CrRu3Si4 (Cm) was studied in ML-DFT-r2SCAN, where its hyperbolic bandwidth equals 0.00 eV. Within ML-DFT-r2SCAN, RhAs2 (C2/c) is found to have a hyperbolic bandwidth of 0.02 eV. ThCo2Sn2 (P4/nmm) was studied in ML-DFT-r2SCAN, where its hyperbolic bandwidth equals 0.00 eV. Within ML-r2SCAN+rVV10, Y6InS5 (C2/m) is found to have a hyperbolic bandwidth of 0.00 eV.